Task: estimate the ML-r2SCAN+U+rVV10 result for MnGaBrCl₄ (C2/m, #12).
Answer: formation energy -1.36 eV per atom

Q: What does ML-DFT (r2SCAN) give for Zr₄PdIn (P4/mcc, #124)?
A: The formation energy is -0.36 eV per atom.

Task: estimate the ML-r2SCAN+rVV10 result for Ba5Sb2Te (Pnma).
Answer: formation energy -1.36 eV per atom

Q: What does ML-DFT (r2SCAN) give for Si₂Pd₃Cu₄ (C2/m, #12)?
A: The formation energy is -0.27 eV per atom.

Task: estimate the ML-r2SCAN+rVV10 result for GeSn₂Po₂Te (I4/mmm, #139).
Answer: formation energy -0.07 eV per atom

Task: estimate the ML-r2SCAN+rVV10 result for Cs₂CaCdI₆ (P-3m1, #164).
Answer: formation energy -1.50 eV per atom

Q: What does ML-r2SCAN+rVV10 give for La₉Y₃Zn₁₂Sn₄ (I4/m, #87)?
A: The formation energy is -0.52 eV per atom.

Task: estimate the ML-r2SCAN+rVV10 result for RbGeH9N2Cl2 (C2/c).
Answer: formation energy -0.66 eV per atom